Estimated by a model fitted to DFT

Nb on Al's site next to Zn on Al's site in theta-Al2O3 in C2/m was studied in ML-estimated HSE06 (remark: shallow levels aren't counted), where its Ec − ε(+1/0) equals 2.85 eV.

Sb substituting for Al neighboring C substituting for As in AlAs was studied in ML-estimated HSE06, where its E_bind (C_As′ + Sb_Al^•• → (C_As-Sb_Al)^•, positive = bound) equals 1.02 eV.

Within ML-predicted HSE06, interstitial Li next to interstitial Mn in diamond cubic Si in Fd-3m (remark: shallow levels aren't counted) is found to have an Ec − ε(+1/0) of 0.19 eV.

Zn migration by the vacancy mechanism in Mo in Im-3m (bcc, on Mo's site, paired with a vacancy of Mo) was studied in surrogate r²SCAN, where its migration barrier equals 1.51 eV.

Within ML-HSE06, a native O interstitial neighboring N substituting for O in ZnO is found to have an E_bind (N_O^× + O_i^× → (N_O-O_i)^×, positive = bound) of 0.58 eV.

Within estimated HSE06, Re on Hf's site next to interstitial Cu in monoclinic HfO2 in P21/c (remark: shallow levels aren't counted) is found to have an ε(+3/+2) − Ev of 2.31 eV.

Within ML-HSE06, Na on Ga's site next to Sc on Ga's site in zinc-blende GaSb in F-43m (remark: shallow levels aren't counted) is found to have an ε(-1/-2) − Ev of 0.18 eV.

Vanadium diffusing interstitially in GeO2 in No. 136 (rutile, 3+ charge state) was studied in ML-predicted r²SCAN, where its migration barrier equals 1.09 eV.